Calculated results with some random noise added

Q: What does approximate HSE06 give for mobile interstitial Na in charge state +1 in HfO2 (Pca21) (polar orthorhombic) (remark: 2 of the search's elastic bands or relaxations gave no result, which could hide a lower path)?
A: The diffusion barrier (along [0 0 1]) is 1.52 eV.

Q: What does approximate r2SCAN give for the -2 state of S on interstitial sites in β-Si3N4?
A: The energy barrier for diffusion (excluding formation) (along [0 0 1]) is 0.21 eV.

Task: estimate the approximate r2SCAN result for the +1 state of interstitial F in silicon (remark: At the lowest form or the saddle a carrier is only weakly bound, and spreads over much of the supercell).
Answer: diffusion barrier (in all three dimensions) 1.8 eV

Q: What does approximate r2SCAN give for the +1 state of interstitial F in LiTaO3 (R3c) (rhombohedral) (remark: The r2SCAN search in 80 sites also met a path whose top is at only about 2.2 eV; At the highest saddle the closed shell isn't the lowest electronic state)?
A: The migration energy (in all three dimensions) is 2.42 eV.

Task: estimate the approximate r2SCAN result for nickel migration by the vacancy mechanism in Pt (Fm-3m) (fcc, on Pt's site, paired with a vacancy of Pt).
Answer: kinetic barrier to long-range diffusion (in all three dimensions) 0.94 eV

Task: estimate the approximate r2SCAN result for W_Au + V_Au complex in fcc Au.
Answer: migration barrier (in all three dimensions) 1.33 eV

Q: What does approximate r2SCAN give for Mg_Ag bound to a nearest-neighbour Ag vacancy in Ag (fcc)?
A: The kinetic barrier to long-range diffusion (in all three dimensions) is 0.42 eV.

Task: estimate the approximate r2SCAN result for Cr interstitial in charge state +3 in BeO (P63mc) (wurtzite, unpaired electrons: 3).
Answer: kinetic barrier to long-range diffusion (within the (0 0 1) plane) 2.12 eV

Task: estimate the approximate HSE06 result for diffusing Fe interstitials in the +1 charge state in rhombohedral YOF (unpaired electrons: 3).
Answer: migration enthalpy (within the (0 0 1) plane) 2.71 eV

Q: What does approximate r2SCAN give for vacancy-mediated Zn diffusion in BN (F-43m) (zinc-blende, on B's site, paired with a vacancy of B, charge -4) (remark: The guest and the vacancy have formal charges of one sign, so they may repel, and be kept together only by the definition)?
A: The rate-limiting migration barrier (in all three dimensions) is 3.54 eV.

Task: estimate the approximate HSE06 result for Si migration by the vacancy mechanism in C (Fd-3m) (diamond-cubic, on C's site, paired with a vacancy of C, charge -2).
Answer: migration enthalpy (in all three dimensions) 7.92 eV

Task: estimate the approximate r2SCAN result for gallium hopping via vacancies in Ir (Fm-3m) (fcc, on Ir's site, paired with a vacancy of Ir).
Answer: energy barrier for diffusion (excluding formation) (in all three dimensions) 3.12 eV

Q: What does approximate r2SCAN give for Re(Ti) diffusing via V(Ti) in TiC (Fm-3m) (rock-salt) (remark: The search reached its limit of time before it had tried every likely hop, so a lower path is likelier than usual; The C atoms round a vacancy of Ti can bond to each other in many ways, of which a search meets only some)?
A: The migration energy (in all three dimensions) is 4.57 eV.

Task: estimate the approximate HSE06 result for migration of interstitial nitrogen in MgO (Fm-3m) (rock-salt, charge -1).
Answer: kinetic barrier to long-range diffusion (in all three dimensions) 1.1 eV

Task: estimate the approximate HSE06 result for In(i), q = +1 in LaAlO3 (R-3c) (rhombohedral) (remark: r2SCAN's barrier changed by -0.31 eV from the smaller supercell to the larger, so it may not be converged in the cell's size).
Answer: rate-limiting migration barrier (within the (0 0 1) plane) 0.88 eV

Q: What does approximate r2SCAN give for Na interstitial carrying total charge +1 in CaF2 (fluorite-type)?
A: The migration barrier (in all three dimensions) is 2.2 eV.

Task: estimate the approximate HSE06 result for Ti migration by the interstitial mechanism in AlN (P63mc) (wurtzite, charge +2, unpaired electrons: 2) (remark: r2SCAN's barrier changed by +0.32 eV from the smaller supercell to the larger, so it may not be converged in the cell's size; The lowest form's or the saddle's largest moves, in the smaller cell and then in HSE06, add up to over 0.8 Å, so HSE06's value is less sure).
Answer: rate-limiting migration barrier (within the (0 0 1) plane) 2.44 eV

Q: What does approximate r2SCAN give for the 0 state of interstitial Co in orthorhombic Si2N2O (unpaired electrons: 1)?
A: The migration energy (along [0 0 1]) is 0.79 eV.

Q: What does approximate r2SCAN give for interstitial Mo diffusion in Ge (Fd-3m) (diamond-cubic, charge 0) (remark: At the highest saddle the closed shell isn't the lowest electronic state; If the spin changes on the way, to 2 unpaired electrons, the barrier in r2SCAN in the smaller cell could be as low as 0.80 eV; If the spin changes on the way, to 4 unpaired electrons, the barrier in r2SCAN could be as low as 0.80 eV; If the spin changes on the way, to 4 unpaired electrons, the barrier in HSE06 could be as low as 0.87 eV)?
A: The migration barrier (in all three dimensions) is 1.54 eV.

Q: What does approximate r2SCAN give for B migration by the interstitial mechanism in HfSiO4 (I41/amd) (zircon-type, charge +3)?
A: The diffusion barrier (along [0 0 1]) is 0.47 eV.

Task: estimate the approximate r2SCAN result for substitutional Mn on the Ru sublattice diffusing with a Ru vacancy in hcp Ru.
Answer: long-range migration barrier (in all three dimensions) 2.32 eV

Q: What does approximate r2SCAN give for F_int in Rh (Fm-3m) (fcc)?
A: The diffusion barrier (in all three dimensions) is 1.18 eV.

Task: estimate the approximate r2SCAN result for F_N + V_N complex in ZrN (Fm-3m) (rock-salt).
Answer: hopping barrier for long-range diffusion (in all three dimensions) 2.51 eV

Task: estimate the approximate r2SCAN result for the interstitial F atom in the +1 charge state in rutile SnO2.
Answer: migration enthalpy (along [1 1 0]) 1.74 eV